Properties predicted by machine learning (not simulated directly)

ML-r²SCAN predicts that DyRhO3 (Pnma) has a strongest infrared line's intensity of 596 km/mol.
ML-r²SCAN gives C13H13ClN4O6 (P-1) a strongest infrared line's intensity of 3089 km/mol.
ML-r²SCAN gives Ag₂MgO₁₈Sr₃Te₃ (P1̄) a strongest infrared line's intensity of 2265 km/mol.
ML-r²SCAN gives AgGe4BiTe8 (R-3) a strongest infrared line's intensity of 1073 km/mol.
ML-r²SCAN predicts that SrNb5Fe2PO15 (C2/c) has a strongest infrared line's intensity of 4061 km/mol.
ML-PBEsol+U predicts that Cr₃O₉Sr₂ (P2₁) has a strongest infrared line's intensity of 1479 km/mol.
ML-r²SCAN predicts that O₆Pa₂Sr (P3̄m1) has a strongest infrared line's intensity of 5340 km/mol.
ML-r²SCAN predicts that Y7ScS12 (C2/c) has a strongest infrared line's intensity of 1802 km/mol.